Machine-learning estimates, not calculations

1. P4/mbm V3B2(110) on Pnma PrScO3(001): surrogate r2SCAN+rVV10 (remark: this method failed a lab check: work of separation) work of interfacial separation 2.59 J/m2
2. film of ZrMo2 (100) on Ru4Si3 (001): surrogate r2SCAN+rVV10 work of interfacial separation 4.4 J/m2